Estimated by a model fitted to DFT

Within ML-r2SCAN, Se(S) diffusing via V(S), q = -2 in ZnS in F-43m (zinc-blende) is found to have a rate-limiting migration barrier of 2.9 eV.
Within ML-estimated r2SCAN, the interstitial Ag atom in the +1 charge state in GaN (wurtzite) is found to have a migration energy of 0.86 eV.
C substituting N and migrating via a N vacancy [+2] in Si3N4 (β-phase) was studied in surrogate HSE06, where its long-range migration barrier equals 4.12 eV.
Within estimated HSE06, interstitial Au diffusion in SiO2 in P3221 (α-quartz, charge 0) is found to have a migration enthalpy of 0.31 eV.
Within surrogate HSE06, Ru on interstitial sites in charge state 0 in zinc-blende InP is found to have a migration barrier of 0.96 eV.
Within surrogate HSE06, C migration by the vacancy mechanism in Al2O3 in C2/m (θ-phase, on Al's site, paired with a vacancy of Al, charge -2) is found to have a migration barrier of 3.42 eV.
Within ML-predicted HSE06, interstitial Co carrying total charge +2 in AlN (wurtzite) is found to have a migration energy of 1.68 eV.
Se migration by the interstitial mechanism in CdTe in F-43m (zinc-blende, charge +2) was studied in ML-predicted r2SCAN, where its energy barrier for diffusion (excluding formation) equals 0.93 eV.
Within ML-estimated r2SCAN, Co on interstitial sites in charge state +2 in hafnon, HfSiO4 is found to have a rate-limiting migration barrier of 0.6 eV.
Diffusing Co interstitials in the +2 charge state in ZnTe in F-43m (zinc-blende) was studied in ML-predicted r2SCAN, where its diffusion barrier equals 0.47 eV.
Within ML-r2SCAN, the Bi_C-V_C pair [-1] in SiC (4H) is found to have a migration barrier of 4.84 eV.
The interstitial Br atom with charge -1 in LaAlO3 (rhombohedral) was studied in estimated r2SCAN, where its rate-limiting migration barrier equals 1.2 eV.
Within estimated HSE06, Mo migration by the interstitial mechanism in SnO in P4/nmm (tetragonal, charge +2) is found to have an activation energy for migration of 1.22 eV.
Within ML-HSE06, diffusing Br interstitials in charge state -1 in Sc2O3 (bixbyite) is found to have a migration barrier of 1.65 eV.
Within ML-HSE06, mobile interstitial Ni, q = +2 in InGaAs2 in P-4m2 (ordered zinc-blende) is found to have a migration barrier of 0.64 eV.
Cu migration by the interstitial mechanism in Ge in Fd-3m (diamond-cubic, charge 0) was studied in ML-estimated r2SCAN, where its migration enthalpy equals 0.11 eV.